These calculated values have been blurred a little, so none is exact

approximate HSE06 run on polar orthorhombic HfO2, nearest-neighbor pair of interstitial O and Ti in place of one Hf atom finished: stabilization energy of the pair in Ti_Hf(-1) + O_i(-2) → Ti_Hf–O_i(-3) = -0.34 eV
approximate HSE06 run on wurtzite GaN in P63mc, interstitial N atom paired with interstitial N at nearest-neighbour distance finished: thermodynamic +1/0 level above the valence band = 2.73 eV
approximate HSE06 run on α-Al2O3, Ca-on-Al substitution and substitutional Si on the Al site side by side finished: binding energy of the complex formed via Ca_Al(-1) + Si_Al(+1) → Ca_Al–Si_Al(0) = 0.49 eV
approximate HSE06 run on α-quartz SiO2, Zr_Si-O_i pair finished: complex binding energy, Zr_Si(0) + O_i(-1) → Zr_Si–O_i(-1) = 1.13 eV
approximate HSE06 run on HfZrO4 in Pc, Al on the Zr sublattice directly beside a vacancy on the O sublattice, an ordered alloy finished: fixed-charge binding energy for Al_Zr(-1) + v_O(0) → Al_Zr–v_O(-1) = 0.09 eV
approximate HSE06 run on zinc-blende GaAs in F-43m, substitutional B on the Ga site with the Zn_Ga substitutional defect as its nearest neighbour finished: binding energy of the pair in charge state -1 = 0.27 eV
approximate r2SCAN run on Si in Fd-3m, N interstitial in charge state +1, diamond-cubic (remark: The lowest form's or the saddle's largest moves, in the smaller cell and then in HSE06, add up to over 0.8 Å, so HSE06's value is less sure) finished: migration barrier (along [0 1 1]) = 0.92 eV